# Approximate values from a learned model

## BaU₂O₇ (barium uranium oxide) in I4₁/amd, No. 141
ML-DFT-r2SCAN results
zero point energy: 57.4 meV/atom

## La2GaPO6 in P21/c
ML-r2SCAN+U results
zero point energy: 65.2 meV/atom

## ZrSi₂O₆ in C2/c, No. 15
ML-DFT-r2SCAN results
zero point energy: 93 meV/atom

## Nb8Co in I4/mmm
ML-DFT-r2SCAN results
zero point energy: 29.1 meV/atom

## Sb₄O₃(GaO₃)₂ in P2₁/c, No. 14
ML-DFT-r2SCAN results
zero point energy: 61.8 meV/atom

## LiLaW₂O₈ (lithium lanthanum tungsten oxide) in P1̄, No. 2
ML-DFT-r2SCAN results
zero point energy: 69.9 meV/atom

## NpFS in P6₃/mmc, No. 194
ML-DFT-r2SCAN results
zero point energy: 36.3 meV/atom

## Cs₂Sn(NH₂)₆ in P3̄, No. 147
ML-r2SCAN+rVV10 results
zero point energy: 205 meV/atom